Machine-learning estimates, not calculations

ZB gallium(III) arsenide, N–Na defect pair (N_As–Na_Ga) | ML-predicted hybrid DFT (HSE06) | pair binding energy for N_As (q = 0) + Na_Ga (q = -2) ⇌ (N_As–Na_Ga) (q = -2) (positive means attraction) 0.92 eV
zinc-blende SiGe (F-43m), Be on Ge's site next to P on Si's site, an ordered alloy | surrogate hybrid DFT (HSE06) | pair binding energy for Fermi energy at the valence band edge (positive means attraction) 0.92 eV
hexagonal lanthanum(III) oxide (P-3m1), Y–Zn defect pair (Y_La–Zn_La) | surrogate hybrid DFT (HSE06) | pair binding energy for Y_La (q = 0) + Zn_La (q = -3) ⇌ (Y_La–Zn_La) (q = -3) (positive means attraction) 0.19 eV
HfO2 (Pca21), B on Hf's site next to Mo on Hf's site | ML-hybrid DFT (HSE06) | pair binding energy for B_Hf (q = -1) + Mo_Hf (q = -3) ⇌ (B_Hf–Mo_Hf) (q = -4) (positive means attraction) 0.16 eV
hafnium zirconate (Pc), C–Ta defect pair (C_Zr–Ta_Zr), an ordered alloy | estimated hybrid DFT (HSE06) | pair binding energy for C_Zr (q = -4) + Ta_Zr (q = 0) ⇌ (C_Zr–Ta_Zr) (q = -4) (positive means attraction) 0.78 eV
cubic indium sesquioxide, Ca–Ga defect pair (Ca_In–Ga_In) | estimated hybrid DFT (HSE06) | pair binding energy for Fermi level at the host's own trapped hole's level (positive means attraction) 0.3 eV
rock-salt magnesia, Ag–Cl defect pair (Ag_Mg–Cl_i) | ML-predicted hybrid DFT (HSE06) | pair binding energy for Fermi energy at mid-gap (positive means attraction) 0.9 eV
rutile titania (P42/mnm), titanium divacancy (V_Ti–V_Ti) | ML-predicted hybrid DFT (HSE06) | pair binding energy for V_Ti (q = -4) + V_Ti (q = 0) ⇌ (V_Ti–V_Ti) (q = -4) (positive means attraction) 0.48 eV
diamond cubic elemental silicon (Fd-3m), Pd–N defect pair (Pd_Si–N_i) | surrogate hybrid DFT (HSE06) | pair binding energy for Pd_Si (q = -1) + N_i (q = 0) ⇌ (Pd_Si–N_i) (q = -1) (positive means attraction) 1.5 eV
alpha-quartz SiO2 (P3221), C on Si's site next to Nb on Si's site | estimated hybrid DFT (HSE06) | pair binding energy for neutral defects (positive means attraction) 0.98 eV
molybdenite (molybdenum(IV) sulfide) (P63/mmc), Mg–Si defect pair (Mg_Mo–Si_S) | estimated hybrid DFT (HSE06) | pair binding energy for neutral defects (positive means attraction) 1.77 eV
diamond-cubic germanium, P–Cr defect pair (P_Ge–Cr_i) | surrogate hybrid DFT (HSE06) | pair binding energy for neutral defects (positive means attraction) 0.27 eV